Machine-learning estimates, not calculations

1. monoclinic HfO<sub>2</sub>, complex of a Si substitutional on O and a Mg substitutional on Hf: estimated HSE06 association energy ((Mg<sub>Hf</sub>–Si<sub>O</sub>)<sup>••••</sup> from Mg<sub>Hf</sub>′′ + Si<sub>O</sub><sup>••••••</sup>, energy cost of separating the pair) 4.28 eV
2. 4H-CSi, complex of a Pd substitutional on C and a Cl substitutional on C: ML-predicted HSE06 (remark: shallow levels aren't counted) (0/-1) CTL above the VBM 2.69 eV
3. alpha-quartz O<sub>2</sub>Si, complex of the vanadium interstitial and a B substitutional on Si: ML-estimated HSE06 (remark: shallow levels aren't counted) (+1/0) CTL above the VBM 4.78 eV
4. α-Al<sub>2</sub>O<sub>3</sub> [R-3c], complex of the Cr interstitial and a Zn substitutional on Al: estimated HSE06 (remark: shallow levels aren't counted) (+2/+1) CTL above the VBM 2.19 eV